Estimates from a network trained on simulations for possibly hypothetical materials (not calculations):

Task: estimate the ML-DFT (r2SCAN) result for the Pd2B/Ga2AsP(001) contact.
Answer: interfacial energy γ 0.62 J m-2

Q: What does ML-DFT (r2SCAN) give for the Pd5B2/InAlAs2(110) contact?
A: The interfacial energy γ is 0.43 J m-2.